Rough figures, taken from calculations and perturbed at random

- cubic GaSb, H interstitial beside substitutional Zn on the Ga sublattice: approximate HSE06 charge-neutral pair binding energy 1.52 eV
- alpha-Al2O3, Zr-on-Al substitution paired with the La_Al substitutional defect at nearest-neighbour distance: approximate HSE06 (remark: some electrons of La_Al–Zr_Al(-2) may be the host's own) -1/-2 ionization level above the VBM 7.81 eV
- 3C-SiC, nearest-neighbor pair of a H_i interstitial and nitrogen at a carbon site: approximate HSE06 binding energy (attraction positive) for N_C(+1) + H_i(+1) → N_C–H_i(+2) -0.81 eV
- monoclinic HfO2, N_O-V_O pair: approximate HSE06 thermodynamic charge transition level (+4/+3) from the valence band 1.03 eV